Estimates for ideal, clean interfaces

{"compound": "film of MgS (100) on LiF (100)", "method": "surrogate r²SCAN+rVV10", "work of separation W_sep [J/m^2]": 0.36}
{"compound": "film of hexagonal CdSe (10-10) on cubic CuI (111)B", "method": "surrogate r²SCAN+rVV10", "work of separation W_sep [J/m^2]": 0.35}
{"compound": "CuPd (110)/YTaO4 (010) (M′-fergusonite structure)", "method": "surrogate r²SCAN+rVV10", "remark": "this method failed a lab check: a work of adhesion's change between two substrates", "work of separation W_sep [J/m^2]": 0.96}
{"compound": "film of AlAs (100) on Ag2ZnSnS4 (001)", "method": "surrogate r²SCAN+rVV10", "work of separation W_sep [J/m^2]": 1.87}
{"compound": "Pt3Sn (111)/C (0001) (graphite structure)", "method": "surrogate r²SCAN+rVV10", "remark": "this method failed its lab check", "work of separation W_sep [J/m^2]": 0.44}
{"compound": "film of TiO (20-1) on YSe (100)", "method": "surrogate r²SCAN+rVV10", "work of separation W_sep [J/m^2]": 0.88}
{"compound": "film of TiAl3 (112) on VTc (110)", "method": "surrogate r²SCAN+rVV10", "work of separation W_sep [J/m^2]": 4.68}
{"compound": "film of ZrNi3 (10-10) on ZnO (10-10)", "method": "surrogate r²SCAN+rVV10", "remark": "this method failed a lab check: work of separation", "work of separation W_sep [J/m^2]": 2.9}
{"compound": "film of TaAs2 (20-1) on BaTe2 (112)", "method": "surrogate r²SCAN+rVV10", "remark": "this method failed a lab check: work of separation", "work of separation W_sep [J/m^2]": 1.01}
{"compound": "P63/mmc Hf(10-10) on Fm-3m SrS(100)", "method": "surrogate r²SCAN+rVV10", "remark": "this method failed a lab check: work of separation", "work of separation W_sep [J/m^2]": 1.3}
{"compound": "I4/mcm Zr2Si(211) on Cmcm ZrSi2(021)", "method": "surrogate r²SCAN+rVV10", "work of separation W_sep [J/m^2]": 3.08}
{"compound": "film of Ni3Sn4 (001) on Cr2AlC (0001)", "method": "surrogate r²SCAN+rVV10", "work of separation W_sep [J/m^2]": 3.64}
{"compound": "film of Ta2Ni (110) on VTc (111)", "method": "surrogate r²SCAN+rVV10", "work of separation W_sep [J/m^2]": 5.25}
{"compound": "film of NiAl (111) on CuGaS2 (110)", "method": "surrogate r²SCAN+rVV10", "remark": "this method failed a lab check: work of separation", "work of separation W_sep [J/m^2]": 1.73}
{"compound": "film of LiBr (110) on K2SnCl6 (110)", "method": "surrogate r²SCAN+rVV10", "work of separation W_sep [J/m^2]": 0.19}
{"compound": "film of orthorhombic BaTiO3 (010) on MgAl2O4 (110)", "method": "surrogate r²SCAN+rVV10", "work of separation W_sep [J/m^2]": 2.66}
{"compound": "Pnma YF3(101) on Cmcm La3TaO7(110)", "method": "surrogate r²SCAN+rVV10", "work of separation W_sep [J/m^2]": 1.16}
{"compound": "film of Fe4N (110) on Ti3AlC2 (0001)", "method": "surrogate r²SCAN+rVV10", "work of separation W_sep [J/m^2]": 4.43}
{"compound": "film of PtSb (10-10) on cubic La (111)", "method": "surrogate r²SCAN+rVV10", "work of separation W_sep [J/m^2]": 2.55}
{"compound": "film of WN (10-10) on RbErS2 (0001)", "method": "surrogate r²SCAN+rVV10", "remark": "this method failed a lab check: work of separation", "work of separation W_sep [J/m^2]": 0.36}
{"compound": "film of Ca2SiO4 (110) on hexagonal GaN (10-10)", "method": "surrogate r²SCAN+rVV10", "work of separation W_sep [J/m^2]": 1.05}
{"compound": "P4/mmm SrNb4O6(001) on Im-3m Ta(110)", "method": "surrogate r²SCAN+rVV10", "work of separation W_sep [J/m^2]": 2.19}
{"compound": "C2/m TaAs2(10-1) on Cmcm Nb2B3(111)", "method": "surrogate r²SCAN+rVV10", "work of separation W_sep [J/m^2]": 1.9}
{"compound": "P-6m2 TaN(10-10) on P63/mmc C(0001)", "method": "surrogate r²SCAN+rVV10", "work of separation W_sep [J/m^2]": 0.49}
{"compound": "Pm-3m RuAl(110) on P-3m1 MgAl2C2(0001)", "method": "surrogate r²SCAN+rVV10", "remark": "this method failed a lab check: work of separation", "work of separation W_sep [J/m^2]": 2.64}
{"compound": "film of Bi2TeO6 (010) on SnO (001)", "method": "surrogate r²SCAN+rVV10", "work of separation W_sep [J/m^2]": 1.39}
{"compound": "Ce (001)/CdF2 (111) (fluorite structure)", "method": "surrogate r²SCAN+rVV10", "remark": "this method failed a lab check: a work of adhesion's change between two substrates", "work of separation W_sep [J/m^2]": 2.59}
{"compound": "film of TaSb2 (20-1) on Tm (10-10)", "method": "surrogate r²SCAN+rVV10", "work of separation W_sep [J/m^2]": 2.6}
{"compound": "film of LaRh (001) on Ta2Se (001)", "method": "surrogate r²SCAN+rVV10", "work of separation W_sep [J/m^2]": 1.07}
{"compound": "Fd-3m YNi2(100) on I4/m Zr5Te4(100)", "method": "surrogate r²SCAN+rVV10", "work of separation W_sep [J/m^2]": 1.8}
{"compound": "film of β-W (110) on LaNi2 (110)", "method": "surrogate r²SCAN+rVV10", "work of separation W_sep [J/m^2]": 4.02}
{"compound": "I41/amd Sn(100) on I-42m Cu2HgSiTe4(103)", "method": "surrogate r²SCAN+rVV10", "remark": "this method failed a lab check: work of separation", "work of separation W_sep [J/m^2]": 0.65}